Compound, Space group, Functional, Remark, Result
zinc thiogallate (ZnGa2S4), "R3m, rhombohedral", ML-r²SCAN, -, B0 50.1 GPa
Si24C24O52 glass (2.086 g/cm3), -, ML-r²SCAN, a learned potential made the glass, zero-frequency dielectric constant 4.41